ML estimates for real and hypothetical materials

## Y2Se2S (space group Immm), for T = 300 K
ML-r²SCAN+rVV10 results
frequency below which phonons contribute 50% of κL: 57.4 cm^-1

## CoTlGa2Se4 (space group I-4), for T = 300 K
ML-DFT-r2SCAN results
frequency below which phonons contribute 50% of κL: 29.7 cm^-1

## PrAlSn2Ge4B14 (space group Imma), for T = 300 K
ML-DFT-r2SCAN results
frequency below which phonons contribute 50% of κL: 68.8 cm^-1

## Mg6SiGe2H3Rh (space group P-1), for T = 300 K
ML-DFT-r2SCAN results
frequency below which phonons contribute 50% of κL: 51.3 cm^-1

## Ba6In2Se3S6 (space group Pmm2), for T = 300 K
ML-r²SCAN+rVV10 results
frequency below which phonons contribute 50% of κL: 33.4 cm^-1

## Cs2Y2Te3Se (space group P3m1), at 300 K
ML-DFT-r2SCAN results
frequency below which phonons contribute 50% of κL: 39.5 cm^-1

## NaLiMg2Zn2Si2N6 (space group P1), for T = 300 K
ML-DFT-r2SCAN results
frequency below which phonons contribute 50% of κL: 67.7 cm^-1

## Mn3Nb2P3S17 (space group P6/mmm), for T = 300 K
ML-r²SCAN+rVV10 results
frequency below which phonons contribute 50% of κL: 37.8 cm^-1

## LiCaBeSiN3 (space group R3m), for T = 300 K
ML-DFT-r2SCAN results
frequency below which phonons contribute 50% of κL: 127 cm^-1

## Sc6SiGe2S3O12 (space group P-1), at 300 K
ML-DFT-r2SCAN results
frequency below which phonons contribute 50% of κL: 63.8 cm^-1

## hafnium nitride chloride (space group R-3m), for T = 300 K
ML-r²SCAN+rVV10 results
frequency below which phonons contribute 50% of κL: 70.2 cm^-1

## Ba2InSnAs (space group P21/m), at 300 K
ML-r²SCAN+rVV10 results
frequency below which phonons contribute 50% of κL: 28.9 cm^-1

## PbBiNbO6 (space group P-31c), for T = 300 K
ML-DFT-r2SCAN results
frequency below which phonons contribute 50% of κL: 55.3 cm^-1

## Ac2Cu3Ge6O18 (space group P-1), for T = 300 K
ML-DFT-r2SCAN results
frequency below which phonons contribute 50% of κL: 45.3 cm^-1

## CuPdVO6 (space group P21/m), for T = 300 K
ML-DFT-r2SCAN results
frequency below which phonons contribute 50% of κL: 71.7 cm^-1

## Tl2TcCl6 (space group Fm-3m), for T = 300 K
ML-r²SCAN+rVV10 results
frequency below which phonons contribute 50% of κL: 30.8 cm^-1

## Si7Te10 (space group R32), at 300 K
ML-r²SCAN+rVV10 results
frequency below which phonons contribute 50% of κL: 20.5 cm^-1

## barium nickel tantalate (space group R-3c), for T = 300 K
ML-DFT-r2SCAN results
frequency below which phonons contribute 50% of κL: 61.4 cm^-1

## NiAl4O7 (space group C2/c), for T = 300 K
ML-DFT-r2SCAN results
frequency below which phonons contribute 50% of κL: 81.3 cm^-1

## AgGaGe2O6 (space group C2/c), at 300 K
ML-DFT-r2SCAN results
frequency below which phonons contribute 50% of κL: 73.2 cm^-1

## MgCdSiS4 (space group Ccc2), for T = 300 K
ML-DFT-r2SCAN results
frequency below which phonons contribute 50% of κL: 34.5 cm^-1

## FrSb(PO4)2 (space group P-3), for T = 300 K
ML-DFT-r2SCAN results
frequency below which phonons contribute 50% of κL: 57.2 cm^-1

## SiGeSe4 (space group P-42c), for T = 300 K
ML-r²SCAN+rVV10 results
frequency below which phonons contribute 50% of κL: 41.8 cm^-1

## ThSeS (space group P-3m1), for T = 300 K
ML-r²SCAN+rVV10 results
frequency below which phonons contribute 50% of κL: 38.7 cm^-1